Machine-learning estimates for possibly hypothetical materials.

- AlAs0.0625P0.0625Sb0.875/AlSb heterostructure, pseudomorphic on InAs(001): ML-HSE06 with spin–orbit coupling (remark: this method failed a lab check) VBO (AlAs0.0625P0.0625Sb0.875 relative to AlSb) -0.10 eV
- Si1−xGex (x = 0.96875)/HgxZn1−xS (x = 0.375) heterostructure, pseudomorphic on Si(001): ML-HSE06 with spin–orbit coupling (remark: this method failed a lab check) VBO (Si0.03125Ge0.96875 relative to Hg0.375Zn0.625S) 1.61 eV
- ZnSe/Si0.21875Ge0.78125 on Si0.75Ge0.25(001): ML-HSE06 with spin–orbit coupling (remark: this method failed a lab check) VBO (ZnSe relative to Si0.21875Ge0.78125) -1.30 eV
- MgS1−xTex (x = 0.8125)/CdxMg1−xTe (x = 0.6875) heterostructure, pseudomorphic on MgTe(001): ML-HSE06 with spin–orbit coupling (remark: this method failed a lab check) VBO (MgS0.1875Te0.8125 relative to Cd0.6875Mg0.3125Te) -0.48 eV